Calculated results with some random noise added

approximate HSE06 run on 4H-SiC [P63mc], complex of an Al atom occupying a Si site and a H interstitial finished: transition level for 0/-2 relative to the VBM = 2.08 eV